Neural-network predictions for known or invented materials:

- LaY₂ScSe₄S₂(011̄2) in P3m1: ML-r2SCAN+rVV10 ionization potential (IP) 5.57 eV
- BaO2·8H2O in P2/c, (100) surface: ML-DFT-r2SCAN ionization potential (IP) 5.67 eV
- Y2MoO6 in P42/mnm, (110) surface: ML-DFT-r2SCAN ionization potential (IP) 6.68 eV
- copper aluminum disulfide(110) in P4̄2m: ML-r2SCAN+rVV10 ionization potential (IP) 5.59 eV